Estimates for ideal, clean interfaces

Within surrogate r²SCAN+rVV10, cubic RbF(100) with a tetragonal WSi2(110) overlayer (remark: this method failed a lab check: work of separation) is found to have a work of interfacial separation of 0.75 J m-2. Within surrogate r²SCAN+rVV10, wolframite-type InNbO4(110) with a cubic RuAl(110) overlayer (remark: this method failed a lab check: work of separation) is found to have a work of interfacial separation of 1.9 J m-2. Within surrogate r²SCAN+rVV10, P-31m PbSb2O6(10-12) on P63mc GaN(11-20) is found to have a work of interfacial separation of 1.62 J m-2. Within surrogate r²SCAN+rVV10, pyroxene-type BiGaO3(001) with a hexagonal NbAu2(11-20) overlayer (remark: this method failed a lab check: work of separation) is found to have a work of interfacial separation of 1.29 J m-2.